Estimated by a model fitted to DFT

Q: What does estimated r2SCAN+rVV10 give for P212121 GeF2(100) on P42/mmc PtS(112)?
A: The interface separation energy is 1 J/m^2.

Task: estimate the estimated r2SCAN+rVV10 result for TiSe(10-10) deposited on Ag2ZnSnS4(001) (remark: this method failed a lab check: work of separation).
Answer: interface separation energy 0.39 J/m^2

Task: estimate the estimated r2SCAN+rVV10 result for Ir(110) deposited on Nb6C5(110).
Answer: interface separation energy 5 J/m^2

Task: estimate the estimated r2SCAN+rVV10 result for YbIn(111) deposited on CaMg2Sb2(10-11) (remark: this method failed a lab check: work of separation).
Answer: interface separation energy 1.03 J/m^2

Task: estimate the estimated r2SCAN+rVV10 result for LaCrO3(100) deposited on YScO3(001).
Answer: interface separation energy 3.39 J/m^2

Q: What does estimated r2SCAN+rVV10 give for Ta(100) deposited on HoS(100)?
A: The interface separation energy is 2.21 J/m^2.

Q: What does estimated r2SCAN+rVV10 give for P21/c MoO2(10-1) on P6222 NbSi2(0001)?
A: The interface separation energy is 2.13 J/m^2.

Q: What does estimated r2SCAN+rVV10 give for CoSi2(110) deposited on TiSi2(021) (Cmcm)?
A: The interface separation energy is 3.03 J/m^2.

Task: estimate the estimated r2SCAN+rVV10 result for MnPt(101) deposited on Pd2Si(11-21).
Answer: interface separation energy 3.12 J/m^2

Q: What does estimated r2SCAN+rVV10 give for Mo2C(101) deposited on Co2B(110)?
A: The interface separation energy is 4.76 J/m^2.

Task: estimate the estimated r2SCAN+rVV10 result for P63/mmc Dy(10-10) on Fm-3m NaCl(100) (remark: this method failed a lab check: work of separation).
Answer: interface separation energy 0.38 J/m^2

Q: What does estimated r2SCAN+rVV10 give for V3Ge(110) deposited on Mo5Si3(100)?
A: The interface separation energy is 5.43 J/m^2.